Output of a DFT surrogate

## junction between LaScO3 and LaGaxY1−xO3 (x = 0.5), pseudomorphic on BaSnO3(001)
an ML model of a dielectric-dependent hybrid + SOC results
remark: this method failed a lab check
CBO (LaGa0.5Y0.5O3 relative to LaScO3): 0.48 eV

## Na2CaMgAs2 [Pmc21]
ML-r2SCAN results
predicted electronic band gap: 1.39 eV

## ordered TaSe1.5S0.5(02-3) surface [P-1]
ML-r2SCAN+rVV10 results
surface energy σ: 0.33 J m-2

## barium thiocyanate (Ba(SCN)2) [C2/c], S-on-N antisite defect
ML-r2SCAN with HSE06 band edges results
remark: further charges may be stable
(0/+1) CTL above the VBM: 2.33 eV

## amorphous Ge0.47Se0.44Si0.09
ML-HSE06 results
remark: a learned potential made the glass
predicted bandgap without tail states: 1.74 eV

## Sr2CeCl6(30-1) surface [P21/c]
ML-r2SCAN results
surface energy σ: 0.26 J m-2

## MgGa2O4 [Fd-3m], at 300 K
ML-r2SCAN results
monoisotopic lattice thermal conductivity: 23.3 W/m-K

## Sr2MgGe2O7 [P-421m], (100) surface, from the bulk band edges
ML-r2SCAN results
ionization potential (IP): 7.51 eV

## BaCu3O4 [Cmmm]
ML-r2SCAN results
m_h: 0.98 m_e

## Pu8SnGe3C4 [Pmm2]
ML-PBEsol + SOC results
resistivity ρ at 300 K: 183 μΩ-cm

## ZrMo2 on Si(001), with segregated Ag
ML-r2SCAN with HSE06 band edges results
remark: this method failed a lab check
electron Schottky barrier: 0.34 eV

## Ce5TlC2S12Br [Pnma]
ML-r2SCAN+rVV10 results
CBM effective mass: 34 m_e

## junction between SrSnxTi1−xO3 (x = 0.25) and AgTaO3, pseudomorphic on SrTiO3(001)
an ML model of a dielectric-dependent hybrid + SOC results
remark: this method failed a lab check
VBO (SrSn0.25Ti0.75O3 relative to AgTaO3): -0.59 eV

## amorphous Ge0.61Te0.15S0.14Ga0.1
an ML model of a learned potential results
density ρ: 4.73 g/cm3

## KScAs2O7 [C2]
ML-GW (G0W0 from r2SCAN) results
predicted electronic band gap: 7.06 eV

## SrGeO3/Sr0.5Pb0.5Hf0.75Ti0.25O3 on BaTiO3(001)
an ML model of a dielectric-dependent hybrid + SOC results
remark: this method failed a lab check
CBO (Sr0.5Pb0.5Hf0.75Ti0.25O3 relative to SrGeO3): 2.16 eV